Rough figures, taken from calculations and perturbed at random.

The transition level below conduction band (0/-1) for tantalum at the zirconium position next to nitrogen at the oxygen position (Ta(Zr)–N(O)) in baddeleyite (ZrO2), according to approximate HSE06, is about 0.2 eV.
Method: approximate r2SCAN; property: upper bound on the migration barrier (in all three dimensions); structure: palladium hopping between interstitial positions in rhombohedral LiTaO3 (net charge 0) (remark: In r2SCAN a form with the displaced host atom further from the guest, or the host further rearranged, lies up to 0.4 eV below the lowest compact form); value: 0.42 eV.
Approximate r²SCAN (VASP, relaxed) predicts the shift of the electron barrier for B_Si at the a-Ni0.50Si0.50/Si contact (plane 1, site 1, 4 Si neighbours, sample 3) to be about 0.13 eV.
In this work, the metastable transition level below conduction band (-2/-3) for a hafnium vacancy next to silicon at the hafnium position (V(Hf)–Si(Hf)) in baddeleyite-type HfO2 (remark: Si_Hf–v_Hf can rearrange into a lower defect) at the approximate HSE06 level is about 3.95 eV.
The approximate r²SCAN with HSE06 band edges data give the hole barrier for WSi2 on Si(110), with segregated Ge (remark: this method failed its lab check) as about 1.23 eV.
The approximate r²SCAN (VASP, relaxed) shift of the electron barrier for S for Ge in plane 1 (site 3, with 1 Ti, 2 Ge and 1 Si as neighbours) at a contact of amorphous Ti0.50(Si,Ge)0.50 on Si0.5Ge0.5, sample 20 is about -0.11 eV.
We consider hafnium hopping between interstitial positions in wurtzite AlN (doubly positive), for which the approximate HSE06 migration barrier (within the (0 0 1) plane) is about 1.73 eV.
The approximate r2SCAN number for the vacancy formation energy of vacancy-assisted diffusion of substitutional niobium on copper sites in fcc Cu is about 0.9 eV.
The unrelaxed work of separation for Ti3C2Cl2/1L-WS2, according to approximate r²SCAN+rVV10, is about 0.1 J/m².
What does approximate r2SCAN give for the segregation energy (from the interior of Ge) of C in place of Ge or Si at the interface of Ge on Si(110) (0.8×10¹⁴ per cm²)? about -0.3 eV.
The approximate HSE06 functional places the segregation energy (from the interior of In0.5Al0.5P) for tin incorporated on aluminum, gallium or indium sites at the interface between In0.5Al0.5P and the In0.5Ga0.5P(001) substrate (sheet concentration of 1.55×10¹⁴ atoms/cm²) at 0.02 eV.
As for substitutional Si on the Al or Ga site at the Al0.25Ga0.75N/GaN(0001) heterointerface (sheet concentration of 2.85×10¹⁴ atoms/cm²), the partition energy (inside Al0.25Ga0.75N less inside GaN) with approximate r2SCAN comes out at 0.0 eV.
Note that the approximate HSE06+SOC hole barrier from the first layer into the second for a Mg0.5Hg0.5Te/Mg0.875Hg0.125Te heterostructure grown on CdTe(001) is about 0.34 eV.
Going by approximate r2SCAN, the vacancy formation energy for vacancy-assisted diffusion of substitutional silicon on titanium sites in hcp Ti should be 2.50 eV.
